Predictions of a model fitted to DFT for known or invented materials (not simulated directly)

At the ML-r2SCAN meta-GGA level, Pd₃Ir₃C₂ in Cmcm, orthorhombic shows a free-carrier plasma frequency of 4.57 eV.
At the ML-r2SCAN meta-GGA level, La2AgAu4Zn3 in P-4m2 shows a free-carrier plasma frequency of 4.43 eV.
At the ML-r2SCAN meta-GGA level, PuMg3InN3 in P4/m shows a plasma energy ħω_p (r2SCAN) of 2.21 eV.
According to ML-r2SCAN, from the Fermi surface, Ca₃Al₁₈Fe₇CoAg₁₈ in Pm, monoclinic has an average unscreened plasma frequency of 2.55 eV.
According to ML-r2SCAN+rVV10, Na₃PuTi₂S₆ in C2/m, monoclinic has a free-carrier plasma frequency of 0.77 eV.
According to ML-r2SCAN meta-GGA, Ce3CoGe3 in Imm2 has a free-carrier plasma frequency of 1.31 eV.
At the ML-r2SCAN meta-GGA level, CaBe₆Ni₈P₁₃ in Ima2, orthorhombic shows a free-carrier plasma frequency of 2.27 eV.
According to ML-r2SCAN meta-GGA, Sc₃MgPd₄ in R3̄m, rhombohedral has a free-carrier plasma frequency of 5.55 eV.
At the ML-r2SCAN meta-GGA level, AgIn₈ in I4/mmm, tetragonal shows a free-carrier plasma frequency of 8.29 eV.
According to ML-r2SCAN meta-GGA, Ta₇NbSn₈W₁₂ in I4/mmm, tetragonal has a free-carrier plasma frequency of 3.05 eV.
At the ML-r2SCAN meta-GGA level, CuV₂Te₄ in Pm, monoclinic shows a free-carrier plasma frequency of 1.80 eV.
According to ML-r2SCAN meta-GGA, BaZn₂In₂ in I4/mmm, tetragonal has a free-carrier plasma frequency of 5.54 eV.